Estimates, from a fitted model

# ML-estimated band gap [electron-volts]; ML-estimated linear thermal expansion coefficient [10⁻⁶/K]; ML-estimated formation enthalpy [eV atom⁻¹]; ML-estimated polycrystalline bulk modulus [gigapascals]
SrLiAg3Se4: 1.09 20.4 -0.81 42.9
Gd0.82La0.18ScO3 (Pnma): 5.87 9.1 -3.89 176
AsCdLi: 0.60 17.9 -0.55 52
Sm3Se4Br: 1.81 15.6 -2.14 59
CuP6 (Pnma): 0.88 8.0 -0.08 53
Be2GeSe4: 2.09 9.8 -0.68 54
CdTl0.75Cu1.25SnSe4: 1.11 8.8 -0.44 41.0
K2Fe3Si2Se8: 1.51 19.1 -0.76 23.3
Nd4Tm4TiSe4O10: 1.55 9.4 -3.36 107
CuTeMo2O9: 2.16 11.6 -1.59 54
TiCd6Si3Se12S2: 1.97 9.1 -0.72 40.0
Ga0.62Cu0.6615Ag0.0135Ge0.365S2: 2.31 9.3 -0.66 65
NaPrS2: 3.33 17.6 -2.05 44.2
Tl(AgS)2: 1.08 24.1 -0.19 39.2
BiOH0.14Br0.86: 2.68 21.6 -1.17 41.6
Al0.94Sc0.06C: 1.97 7.5 -0.24 173
AgYIn4S8: 1.82 10.0 -0.96 68
CuI2: 1.48 23.0 -0.23 17.6
CaGeN2: 3.71 7.2 -0.84 126
Cu2AsS3: 1.31 10.9 -0.20 69
AgBr0.3Cl0.7: 2.86 32.5 -0.60 43.0
FeRe1.94Rh0.06O6: 0.62 5.5 -1.69 226
CuInS0.18Se1.82: 0.98 8.7 -0.52 58
GaGeYSe: 0.96 11.9 -1.03 67